Machine-learning estimates for real and hypothetical materials (not calculations)

When Cs5AgP2 in P63/mmc, no. 194 is calculated with ML-r2SCAN with spin–orbit coupling, the valence spin splitting coefficient α is 0.0000 eV Å.
When YNbO4 in C2/c is calculated with ML-r2SCAN shifted to the HSE06 gap, the onset of direct absorption at 1 per μm is 5.51 eV.
We ran ML-r²SCAN on Y5Tl3 in P63/mcm, no. 193 and found that its resistivity times mean free path along worst axis is 40.4 ×10⁻¹⁶ Ω m².
We ran ML-r²SCAN on ZrRuPdAu in Pmmm and found that its rms Fermi velocity is 3.82 ×10⁵ m/s.
When ordered Ba0.5Sr0.5Th2Cu3 in P6/mmm, no. 191 is calculated with ML-r²SCAN, the reflectance (633 nm) is 63.7 %.
We ran ML-r²SCAN on Ti3Ga3ReNi5Pd3 in F-43m, no. 216 and found that its interband ε2 (1.25 eV) is 23.6.
We ran ML-r2SCAN+U on CoPaTi2O8 in C2/m, no. 12 and found that its hole mass (along c) is 2.38 m_e.
When BaCaCu(PO4)2 in P-1, no. 2 is calculated with ML-r2SCAN shifted to the HSE06 gap, the birefringence at long wavelengths is 0.064.
We ran ML-r2SCAN+rVV10 on amorphous P10As7Se70Te13 (remark: a learned potential made the glass) and found that its mean coordination is 2.2.
When Ta2Nb4Si4Ge2Te3 in Pm is calculated with ML-r²SCAN, the net moment is 0.000 μB per atom.
We ran ML-r²SCAN on TaRh4 in I4/m, no. 87 and found that its permittivity at 633 nm (ε1) is -13.2.
We ran ML-r²SCAN on HfAg4Sn4Ir5 in I4/mmm, no. 139 and found that its elastic constant (C11) is 240 GPa.